Surrogate-model predictions

Task: estimate the ML-r2SCAN result for Ruᵢ migration in cubic Cu₂O (Pn3̄m, No. 224) (cuprite, q=+4).
Answer: migration barrier 1.08 eV

Task: estimate the ML-predicted r2SCAN result for Wᵢ migration in rhombohedral LaAlO₃ (R3̄c, No. 167) (rhombohedral, q=+6).
Answer: migration barrier 3.54 eV

Task: estimate the estimated HSE06 result for Naᵢ migration in GaP (q=+1).
Answer: migration barrier 1.05 eV

Q: What does surrogate HSE06 give for P migration by the interstitial mechanism in SiC (P63mc) (4H, charge 0)?
A: The migration barrier is 1.57 eV.

Task: estimate the estimated r2SCAN result for Biᵢ migration in monoclinic Al₂O₃ (C2/m, No. 12) (θ-phase, q=+1).
Answer: migration barrier 0.8 eV

Task: estimate the ML-predicted HSE06 result for vacancy-assisted diffusion of substitutional O on Te sites in CdTe (q=0).
Answer: migration barrier 1.79 eV

Q: What does ML-predicted r2SCAN give for vacancy-assisted diffusion of substitutional S on O sites in cubic Y₂O₃ (Ia3̄, No. 206) (bixbyite, q=0)?
A: The migration barrier is 2.4 eV.

Task: estimate the surrogate r2SCAN result for Tiᵢ migration in AlN (q=+4).
Answer: migration barrier 2.02 eV

Task: estimate the surrogate r2SCAN result for Heᵢ migration in InP (q=+2).
Answer: migration barrier 1.04 eV

Q: What does ML-r2SCAN give for Inᵢ migration in monoclinic HfO₂ (P2₁/c, No. 14) (monoclinic, q=+1)?
A: The migration barrier is 2.19 eV.

Task: estimate the surrogate r2SCAN result for Ti migration by the interstitial mechanism in ZnSe (F-43m) (zinc-blende, charge +2).
Answer: migration barrier 1.2 eV

Task: estimate the surrogate r2SCAN result for vacancy-assisted diffusion of substitutional Sb on Nb sites in Nb.
Answer: migration barrier 1.1 eV